Machine-learning estimates, not calculations

ML-predicted HSE06 gives interstitial arsenic diffusion in wurtzite beryllia (3+ charge state) a migration barrier of 2.18 eV.

surrogate HSE06 predicts that interstitial bromine diffusion in rhombohedral yttrium oxide fluoride (1+ charge state) has a migration barrier of 1.31 eV.

ML-estimated r2SCAN gives Au migration by the interstitial mechanism in GaSb (F-43m) (zinc-blende, charge +1) a migration barrier of 0.35 eV.

ML-estimated HSE06 predicts that Zn migration by the interstitial mechanism in ZrO2 (P21/c) (monoclinic, charge +2) has a migration barrier of 2.19 eV.

ML-predicted r2SCAN predicts that interstitial strontium diffusion in ordered ferroelectric Hf0.5Zr0.5O2 (2+ charge state) has a migration barrier of 1.93 eV.

ML-HSE06 gives F migration by the vacancy mechanism in InGaAs2 (P-4m2) (ordered zinc-blende, on As's site, paired with a vacancy of As, charge +3) a migration barrier of 2.26 eV.

ML-r2SCAN predicts that Co migration by the interstitial mechanism in GeO2 (P42/mnm) (rutile, charge +1) has a migration barrier of 0.71 eV.

ML-r2SCAN predicts that interstitial iron diffusion in tetragonal stannous oxide (1+ charge state) has a migration barrier of 0.57 eV.

ML-estimated r2SCAN gives Be migration by the vacancy mechanism in Ru (P63/mmc) (hcp, on Ru's site, paired with a vacancy of Ru) a migration barrier of 1.68 eV.

ML-predicted r2SCAN predicts that Ca migration by the interstitial mechanism in InGaZnO4 (P2/m) (ordered crystalline, charge +2) has a migration barrier of 1.1 eV.

ML-r2SCAN gives vacancy-mediated arsenic diffusion on the oxygen sublattice in corundum aluminium oxide (1- charge state) a migration barrier of 4.8 eV.

surrogate r2SCAN gives vacancy-mediated carbon diffusion on the oxygen sublattice in hexagonal lanthanum(III) oxide (2- charge state) a migration barrier of 2.19 eV.